Estimates from a network trained on simulations for real and hypothetical materials (not first-principles results).

ML-r²SCAN+rVV10 gives glassy Si-B-O-N (cation ratio Si:B = 66:34, N/(N+O) = 0.32) (remark: a learned potential made the glass) a density of 2.30 g/cm³.
ML-HSE06 predicts that Cl on O's site in Na4CdPbO8 (space group Pbca) (remark: further charges may be stable) has a (0/+) charge transition level above the VBM of 1.33 eV.